Surrogate-model predictions

According to ML-predicted r2SCAN, Si migration by the vacancy mechanism in Ge in Fd-3m (diamond-cubic, on Ge's site, paired with a vacancy of Ge, charge -1) has a diffusion barrier of 0.96 eV.
At the estimated HSE06 level, a single N atom replacing Si in the first coordination shell of Pd at a site normally held by Si in silicon (remark: shallow levels aren't counted) shows a ε(0/-1) − E_V of 0.62 eV.
According to ML-predicted HSE06, O-site C with an adjacent O vacancy in charge state -2 in monoclinic HfO2 has a kinetic barrier to long-range diffusion of 3.33 eV.
According to ML-predicted HSE06, the nearest-neighbour configuration of substitutional Sn on the Al site and an interstitial Ni atom in corundum (Al2O3) (remark: shallow levels aren't counted) has a transition level above valence band (+1/0) of 5.67 eV.
At the ML-HSE06 level, an extra, interstitial chromium atom beside germanium in place of one silicon atom in quartz (SiO2) in P3221 (remark: shallow levels aren't counted) shows a +1/0 ionization level above the VBM of 4.16 eV.
According to ML-predicted HSE06, the 1NN complex of a single Sr atom replacing Zr with the Ba_Zr substitutional defect in monoclinic ZrO2 has a binding energy (positive if they attract) (between neutral defects) of 1.54 eV.
According to ML-estimated HSE06, Si on N's site next to interstitial H in wurtzite GaN (remark: shallow levels aren't counted) has a thermodynamic +2/+1 level above the valence band of 0.61 eV.
At the ML-HSE06 level, interstitial Sb in charge state 0 in ZrSiO4 in I41/amd (zircon-type) shows an energy barrier for diffusion (excluding formation) of 0.44 eV.